To the reader: each result here is what a machine-learned model estimates the named functional would give, not a calculation or measurement. Some random noise has been added.

When the nearest-neighbour pair of the B_i defect and substitutional Hf on the Sc site in Sc2O3 is treated with surrogate HSE06, the binding energy (energy released when two neutral defects form a neutral pair) is about 0.0 eV.
Going by surrogate HSE06, the neutral-pair binding energy for the nearest-neighbour configuration of a vacant Sn site and Pt substituting for Sn in SnO2 (P42/mnm) should be 0.8 eV.
Surrogate HSE06 | a single N interstitial as a nearest neighbour of C on the O sublattice in rock-salt MgO | neutral-pair binding energy | 4.3 eV
For substitutional La on the B site as a nearest neighbour of an extra Au atom between lattice sites in BAs (F-43m), the pairing energy (isolated neutral defects minus neutral pair, positive if bound) at the surrogate HSE06 level of theory is 1.5 eV.
As for the Be_B substitutional defect adjacent to a vacancy left by a missing As atom in BAs, the neutral-pair binding energy (positive when the pair is more stable than its separate neutral parts) with surrogate HSE06 comes out at about 1.5 eV.
The surrogate HSE06 pair dissociation energy (energy needed to split the neutral pair into isolated neutral defects) for the Be-on-Y substitution adjacent to the La_Y substitutional defect in Y2O3 is about 0.1 eV.
For the neutral-state binding energy of interstitial Cr and the Cu interstitial on neighbouring sites in SiC (P63mc), surrogate HSE06 yields 1.07 eV.
Evaluating the pair stabilization energy (energy saved by combining two neutral defects into a neutral complex) for the Cl-on-O substitution directly beside Mo substituting for Sn in SnO2 with surrogate HSE06 gives 1.9 eV.
Property: defect-defect binding energy; system: the nearest-neighbour pair of the H interstitial and interstitial F in zircon, ZrSiO4 (remark: all defects neutral); surrogate HSE06 value: 5.3 eV.
